* Pd₃CuPt (space group #15): ML-r2SCAN minimum unscreened plasma frequency 3.35 eV
* BiAg₂Sn (space group #194): ML-r2SCAN minimum unscreened plasma frequency 6.12 eV
* Sr12MgFe5 (space group Immm): ML-r2SCAN minimum unscreened plasma frequency 1.14 eV
* BaSr₅Ga₄ (space group #12): ML-r2SCAN minimum unscreened plasma frequency 1.38 eV
* La₂PdZn (space group #123): ML-r2SCAN minimum unscreened plasma frequency 4.02 eV
* Pd₂Cr₃Fe (space group #194): ML-r2SCAN minimum unscreened plasma frequency 1.90 eV
* La₆PdSi₂ (space group #189): ML-r2SCAN minimum unscreened plasma frequency 1.74 eV
* CaRuGa₆ (space group #186): ML-r2SCAN minimum unscreened plasma frequency 3.14 eV